{"compound": "Fe5Te3N2", "space_group": "P-42m", "method": "ML-PBEsol + SOC", "phonon-limited resistivity at 300 K [μΩ cm]": 103}
{"compound": "MnCr2WSe2", "space_group": "C2/m, monoclinic", "method": "ML-r2SCAN", "phonon-limited resistivity at 300 K [μΩ cm]": 131}
{"compound": "TaRu3", "space_group": "I4/mmm, tetragonal", "method": "ML-PBEsol", "phonon-limited resistivity at 300 K [μΩ cm]": 19}
{"compound": "Gd6CoS4", "space_group": "Cmcm, orthorhombic", "method": "ML-r2SCAN", "phonon-limited resistivity at 300 K [μΩ cm]": 95}
{"compound": "La4V5Si4O22", "space_group": "C2/m, monoclinic", "method": "ML-PBEsol", "phonon-limited resistivity at 300 K [μΩ cm]": 117}
{"compound": "ZrNbSi", "space_group": "P4/nmm, tetragonal", "method": "ML-r2SCAN", "phonon-limited resistivity at 300 K [μΩ cm]": 18}
{"compound": "Sc3Nb2InB8Sb", "space_group": "P3m1, trigonal", "method": "ML-r2SCAN", "phonon-limited resistivity at 300 K [μΩ cm]": 19}
{"compound": "Sr4Si12Ni9Mo12Pt2", "space_group": "R3m", "method": "ML-r2SCAN", "phonon-limited resistivity at 300 K [μΩ cm]": 121}
{"compound": "Nb2InN", "space_group": "Cmcm, orthorhombic", "method": "ML-r2SCAN", "phonon-limited resistivity at 300 K [μΩ cm]": 40}
{"compound": "LaVInPt6", "space_group": "R3", "method": "ML-r2SCAN", "phonon-limited resistivity at 300 K [μΩ cm]": 66}
{"compound": "Hf2Pt", "space_group": "I4/mmm, tetragonal", "method": "ML-PBEsol + SOC", "phonon-limited resistivity at 300 K [μΩ cm]": 19}
{"compound": "Sc2OsCo", "space_group": "Fm-3m, cubic", "method": "ML-r2SCAN", "phonon-limited resistivity at 300 K [μΩ cm]": 7}
{"compound": "BaRhAs", "space_group": "I41md, tetragonal", "method": "ML-PBEsol + SOC", "phonon-limited resistivity at 300 K [μΩ cm]": 89}
{"compound": "Y3Te3As5", "space_group": "I4/mmm, tetragonal", "method": "ML-r2SCAN", "phonon-limited resistivity at 300 K [μΩ cm]": 25}
{"compound": "YPd5Al2", "space_group": "I4/mmm, tetragonal", "method": "ML-r2SCAN", "phonon-limited resistivity at 300 K [μΩ cm]": 9}
{"compound": "YGaAl", "space_group": "Pnma, orthorhombic", "method": "ML-PBEsol", "phonon-limited resistivity at 300 K [μΩ cm]": 33}
{"compound": "Hf4AlC2", "space_group": "Cmcm, orthorhombic", "method": "ML-r2SCAN", "phonon-limited resistivity at 300 K [μΩ cm]": 33}
{"compound": "full-Heusler Co2CrAl", "method": "ML-PBEsol", "phonon-limited resistivity at 300 K [μΩ cm]": 60}
{"compound": "PtAu2", "space_group": "P3112", "method": "ML-r2SCAN", "phonon-limited resistivity at 300 K [μΩ cm]": 6}
{"compound": "MoSb", "space_group": "P-6m2", "method": "ML-PBEsol", "phonon-limited resistivity at 300 K [μΩ cm]": 21}
{"compound": "Th8Sc5BrO6", "space_group": "P-4", "method": "ML-PBEsol", "phonon-limited resistivity at 300 K [μΩ cm]": 92}
{"compound": "ScFe6Sn6", "space_group": "P6/mmm", "method": "ML-PBEsol", "phonon-limited resistivity at 300 K [μΩ cm]": 107}
{"compound": "Ba3Al2Zn2", "space_group": "Immm, orthorhombic", "method": "ML-PBEsol + SOC", "phonon-limited resistivity at 300 K [μΩ cm]": 116}
{"compound": "Ni2Pt", "space_group": "I4/mcm", "method": "ML-r2SCAN", "phonon-limited resistivity at 300 K [μΩ cm]": 5}
{"compound": "ScHfC2", "space_group": "R-3m, rhombohedral", "method": "ML-r2SCAN", "phonon-limited resistivity at 300 K [μΩ cm]": 10}
{"compound": "Ta8InC4", "space_group": "C2/m", "method": "ML-r2SCAN", "phonon-limited resistivity at 300 K [μΩ cm]": 59}
{"compound": "WSi3", "space_group": "P21/m, monoclinic", "method": "ML-PBEsol + SOC", "phonon-limited resistivity at 300 K [μΩ cm]": 32}
{"compound": "Ga3Fe3Cu2", "space_group": "P1, triclinic", "method": "ML-PBEsol", "phonon-limited resistivity at 300 K [μΩ cm]": 39}
{"compound": "La9ScRhAu8", "space_group": "P42/mnm, tetragonal", "method": "ML-r2SCAN", "phonon-limited resistivity at 300 K [μΩ cm]": 82}
{"compound": "Ba2Ga", "space_group": "I4/mmm, tetragonal", "method": "ML-r2SCAN", "phonon-limited resistivity at 300 K [μΩ cm]": 75}
{"compound": "Sc6GaSb2", "space_group": "P-62m", "method": "ML-PBEsol", "phonon-limited resistivity at 300 K [μΩ cm]": 81}
{"compound": "Ta7InAs2", "space_group": "I-4m2, tetragonal", "method": "ML-r2SCAN", "phonon-limited resistivity at 300 K [μΩ cm]": 90}